Estimated by a model fitted to DFT

Crystal & Functional & Remark & Result \\
\hline
VTc(111)/Ag2GeS3(100) interface & estimated r²SCAN+rVV10 & this method failed a lab check: work of separation & work of separation per unit area 2.54 J m-2 \\
Nb(110)/ThTe(111) interface & estimated r²SCAN+rVV10 & - & work of separation per unit area 2.65 J m-2 \\
Ir(001)/KCl(001) interface & estimated r²SCAN+rVV10 & this method failed a lab check: a work of adhesion's change between two substrates & interface separation energy 0.51 J m-2 \\
Re(0001)/V-terminated SrVO3(001) interface & estimated r²SCAN+rVV10 & this method has passed no lab check, and failed one on pairs that react & interface separation energy 1.96 J m-2 \\
Cu3Au(100)/Gd2BiO2(001) interface & estimated r²SCAN+rVV10 & - & work of separation per unit area 2.68 J m-2 \\
Ca(110)/MgAg(110) interface & estimated r²SCAN+rVV10 & - & work of separation per unit area 1.35 J m-2 \\
Cmcm NiB(010) on P42/mnm TiO2(100) & estimated r²SCAN+rVV10 & this method failed a lab check: work of separation & work of separation per unit area 0.84 J m-2 \\
Cd(0001) on Y2Si2O7(110) (thortveitite structure) & estimated r²SCAN+rVV10 & this method failed a lab check: a work of adhesion's change between two substrates & interface separation energy 0.56 J m-2 \\
I4/mcm CuAl2(110) on P6/mmm LaGa2(10-11) & estimated r²SCAN+rVV10 & - & work of separation per unit area 1.96 J m-2 \\
Fm-3m Al(111) on Pm-3m UO3(100) & estimated r²SCAN+rVV10 & this method failed a lab check: work of separation & work of separation per unit area 1.77 J m-2 \\
RuIn3(001)/Sr3GeO(010) interface & estimated r²SCAN+rVV10 & - & work of separation per unit area 1.56 J m-2 \\
Hf(0001)/ZrSi(111) interface & estimated r²SCAN+rVV10 & - & work of separation per unit area 3.29 J m-2 \\
CoGa(110)/SrY2O4(001) interface & estimated r²SCAN+rVV10 & this method failed a lab check: work of separation & work of separation per unit area 1.07 J m-2 \\
Ti(0001)/NaTmS2(0001) interface & estimated r²SCAN+rVV10 & this method failed a lab check: work of separation & work of separation per unit area 1.36 J m-2 \\
P63/mmc Os(0001) on P42/mnm CrO2(110) & estimated r²SCAN+rVV10 & - & work of separation per unit area 1.79 J m-2 \\
ErAs(100)/IrSi(011) interface & estimated r²SCAN+rVV10 & - & work of separation per unit area 1.77 J m-2 \\
PdHg(101)/BaAg5(0001) interface & estimated r²SCAN+rVV10 & - & work of separation per unit area 2.14 J m-2 \\
Re(0001)/CuSbS2(001) interface & estimated r²SCAN+rVV10 & this method failed a lab check: work of separation & work of separation per unit area 2.46 J m-2 \\
Ti(0001)/SnO2(101) interface & estimated r²SCAN+rVV10 & this method failed a lab check: a work of adhesion's change between two substrates & interface separation energy 7.14 J m-2 \\
TaN(10-10) [P-62m]/TaAs(101) interface & estimated r²SCAN+rVV10 & - & work of separation per unit area 3.17 J m-2 \\
Bi2O2Se(103)/CaIn2P2(10-10) interface & estimated r²SCAN+rVV10 & - & work of separation per unit area 0.69 J m-2 \\
hexagonal Co(0001)/ZrS2(0001) interface & estimated r²SCAN+rVV10 & this method failed a lab check: work of separation & work of separation per unit area 1.27 J m-2 \\
Gd2BiO2(101)/ScPd3(100) interface & estimated r²SCAN+rVV10 & - & work of separation per unit area 1.92 J m-2 \\
CoGa(110)/tetragonal GeO2(101) interface & estimated r²SCAN+rVV10 & this method failed a lab check: work of separation & work of separation per unit area 1.31 J m-2 \\